Machine-learning estimates, not calculations

Formula, Symmetry, Case, Method, Result
cubic Sc₂O₃, -, P-Be pair (P_Sc–Beᵢ), ML-estimated HSE06, "E_bind (neutral defects, positive means attraction) 2.72 eV"
β-Si3N4, P63/m, Re on Si's site next to Sr on Si's site, ML-HSE06, "E_bind ((Re_Si-Sr_Si)× from Re_Si• + Sr_Si′, positive means attraction) 1.61 eV"
InP, -, B-Li pair (B_In–Liᵢ), ML-estimated HSE06, "E_bind ((B_In-Liᵢ)• from B_In× + Liᵢ•, positive means attraction) 0.02 eV"
monoclinic ZrO₂, -, La-Sn pair (La_Zr–Sn_Zr), surrogate HSE06, "E_bind (neutral defects, positive means attraction) 0.43 eV"
monoclinic HfO₂, P2₁/c, La-Ni pair (La_Hf–Ni_Hf), ML-HSE06, "E_bind ((La_Hf-Ni_Hf)′ from La_Hf′ + Ni_Hf×, positive means attraction) 0.78 eV"
bixbyite In2O3, Ia-3, Ca on In's site next to Sn on In's site, ML-estimated HSE06, "E_bind (E_F at midgap, positive means attraction) 0.47 eV"
diamond cubic Si, Fd-3m, Ag on Si's site next to S on Si's site, estimated HSE06, "E_bind (E_F at the VBM, positive means attraction) 1.26 eV"
4H-SiC, P63mc, Ga on C's site next to Mn on C's site, ML-HSE06, "E_bind ((Ga_C-Mn_C)′ from Ga_C′ + Mn_C×, positive means attraction) 0.36 eV"
beta-Ga₂O₃, -, I-Li pair (I_O–Li_Ga), ML-HSE06, "E_bind (neutral defects, positive means attraction) 4.9 eV"
GaP, -, H-Mn pair (Hᵢ–Mnᵢ), estimated HSE06, "E_bind ((Hᵢ-Mnᵢ)• from Hᵢ• + Mnᵢ×, positive means attraction) 1.14 eV"
AlN, -, Ca-Fe pair (Ca_Al–Feᵢ), surrogate HSE06, "E_bind (neutral defects, positive means attraction) 3.34 eV"
GaAs, -, Fe-H pair (Feᵢ–Hᵢ), ML-estimated HSE06, "E_bind (E_F at the VBM, positive means attraction) -0.17 eV"
ZnO, -, P-Ni pair (P_O–Niᵢ), ML-HSE06, "E_bind (neutral defects, positive means attraction) 1.86 eV"
2H-MoS₂, P6₃/mmc, Ge-Mg pair (Ge_Mo–Mg_Mo), ML-estimated HSE06, "E_bind (E_F at the VBM, positive means attraction) 0.56 eV"
cubic BAs, F-43m, Fe on B's site next to Ti on B's site, ML-predicted HSE06, "E_bind (neutral defects, positive means attraction) 1.67 eV"
tetragonal SrTiO₃, -, Ta-H pair (Ta_Ti–Hᵢ), ML-predicted HSE06, "E_bind ((Ta_Ti-Hᵢ)•• from Ta_Ti• + Hᵢ•, positive means attraction) -0.16 eV"